According to ML-r2SCAN+rVV10 with HSE06 band edges, 1L MoTe2 supported on NiSi2 (110) (remark: this method failed a lab check) has a φBn of 0.8 eV.

At the ML-r2SCAN+rVV10 level, RhF5 (space group C2/c) shows a hole effective mass of 11 m_0.